Machine-learning estimates, not calculations

ML-HSE gives Al replacing Si neighboring Se replacing C in 4H-SiC a binding energy of the complex (> 0 is attractive) for neutral defects of 3.33 eV.
estimated HSE gives Hf replacing Ga neighboring Mg replacing Ga in wurtzite GaN (P6₃mc, hexagonal) a binding energy of the complex (> 0 is attractive) for EF at the CBM of 0.54 eV.
ML-HSE predicts that interstitial F next to interstitial F in C (Fd-3m) has a binding energy of the complex (> 0 is attractive) for EF at the CBM of -0.9 eV.
ML-estimated HSE predicts that Lu replacing Ga neighboring O replacing As in ZB GaAs has a binding energy of the complex (> 0 is attractive) for EF at the CBM of 1.06 eV.
estimated HSE predicts that an interstitial Ni atom neighboring an interstitial O atom in diamond cubic Si (Fd3̄m, cubic) has a binding energy of the complex (> 0 is attractive) for neutral defects of 0.36 eV.
surrogate HSE predicts that S replacing O neighboring an O self-interstitial in beta-Ga₂O₃ has a binding energy of the complex (> 0 is attractive) for (S(O)-Oᵢ)× from S(O)× + Oᵢ× of 0.58 eV.
surrogate HSE predicts that Mo on Hf's site next to interstitial H in monoclinic HfO2 (P21/c) has a binding energy of the complex (> 0 is attractive) for Fermi level at the host's own trapped hole's level of -0.36 eV.
ML-predicted HSE gives As replacing Si neighboring an interstitial C atom in α-quartz SiO₂ a binding energy of the complex (> 0 is attractive) for (As(Si)-Cᵢ)′ from As(Si)′ + Cᵢ× of 2.03 eV.
ML-HSE gives interstitial Cu next to interstitial Cu in cubic Y2O3 (Ia-3) a binding energy of the complex (> 0 is attractive) for (Cuᵢ-Cuᵢ)′′ from Cuᵢ′ + Cuᵢ′ of 0.27 eV.
ML-HSE gives Y replacing Zr neighboring an O self-interstitial in monoclinic ZrO₂ a binding energy of the complex (> 0 is attractive) for (Y(Zr)-Oᵢ)′′′ from Y(Zr)′ + Oᵢ′′ of -0.06 eV.
ML-HSE gives Ca replacing Ga neighboring Ge replacing Zn in InGaZnO₄ (P2/m, monoclinic) (long-range-ordered alloy) a binding energy of the complex (> 0 is attractive) for (Ca(Ga)-Ge(Zn))• from Ca(Ga)′ + Ge(Zn)•• of 0.78 eV.
ML-predicted HSE predicts that I replacing O neighboring an interstitial H atom in anatase TiO₂ (I4₁/amd, tetragonal) has a binding energy of the complex (> 0 is attractive) for (I(O)-Hᵢ)•••••• from I(O)••••• + Hᵢ• of -0.29 eV.
estimated HSE gives F replacing O neighboring Ge replacing Zn in B4 ZnO a binding energy of the complex (> 0 is attractive) for neutral defects of 0.48 eV.
ML-estimated HSE gives a N monovacancy neighboring an interstitial C atom in wurtzite AlN a binding energy of the complex (> 0 is attractive) for (V(N)-Cᵢ)••• from V(N)• + Cᵢ•• of 0.96 eV.
ML-HSE gives W on In's site next to interstitial Na in bixbyite In2O3 (Ia-3) a binding energy of the complex (> 0 is attractive) for (W(In)-Naᵢ)•• from W(In)••• + Naᵢ• + 2 e⁻ of -0.61 eV.
ML-HSE predicts that As on Hf's site next to Si on Hf's site in HfZrO4 (Pc) (an ordered alloy) has a binding energy of the complex (> 0 is attractive) for (As(Hf)-Si(Hf))′ from As(Hf)′ + Si(Hf)× of 0.58 eV.